Estimates, from a fitted model

Columns: ML-estimated volume modulus [gigapascals]; ML-estimated thermal conductivity κ [W/(m K)]; ML-estimated ΔH_f [eV atom⁻¹]; ML-estimated highest phonon frequency [THz]
Ca4N4Rh2S is 95, 4.2, -0.97, 23
Sr3Te4 is 32.7, 1.0, -1.60, 4.7
O3SmY is 150, 2.5, -3.87, 18
C2O3 is 12.9, 4.5, -0.96, 66
AlAu2Ce2 is 74, 6.8, -0.72, 6.4
Eu4H3HoO9 is 115, 3.3, -2.92, 42
CuDyO3 [Pnma] is 154, 4.4, -2.33, 19
FeNb2Sn is 175, 15, -0.18, 7.7
CoMoRe is 305, 22, -0.06, 8.5
Ce2IrMg8 is 48.5, 4.8, -0.24, 8.3
Cr2NbO8P is 119, 4.1, -2.56, 32
F5Sb is 14.2, 2.6, -2.26, 22
HoIS is 24.6, 1.9, -2.06, 8.9
Sr0.5Ho0.1Er0.015F2.5 is 33.7, 1.2, -2.71, 19
Cr0.94Cu8Pt0.06 is 137, 43, 0.07, 7.9
Mg0.37Mn0.63Cr2O4 is 198, 7.0, -2.45, 20
Ag2CGe2Mn4O11 is 101, 1.6, -1.70, 35
KNa2CdF5 is 38.2, 1.8, -2.79, 14
AsMnPd is 89, 7.5, -0.42, 6.9
Br4Ho3OP [I4/mcm] is 34.8, 1.2, -2.43, 15
Al5Ir4 is 214, 47, -0.90, 12
B2GeSc2Y5 is 68, 3.3, -0.50, 13
BiSeTm is 66, 13, -1.30, 5.2
Zr3Al4 is 113, 18, -0.59, 12
Sm0.5La0.5Te1.95 is 58, 14, -1.47, 4.8
EuO3Si is 92, 4.1, -3.36, 27
Br2Eu is 28.8, 1.0, -2.38, 4.4
PrPdIn5 is 69, 38, -0.55, 5.4
HoO8TaTi2 is 177, 1.9, -3.41, 26
As2Se3O12 [P21/c] is 36.6, 3.9, -1.02, 28
GaHo3S6 [Cmc21] is 78, 1.7, -1.99, 11
Rb2Cd2Hg3Cl12 is 16.0, 0.42, -1.27, 9.9